Compound; Space group; System; Functional; Remark; Defect's formation energy in mid-gap, under the growth that favours it [eV]
Na₂PdTe₂; #59; interstitial H; an ML model of the study of a defect (r2SCAN+rVV10, against HSE06's band edges, with one trapped carrier's self-interaction removed); further charges may be stable; 1.68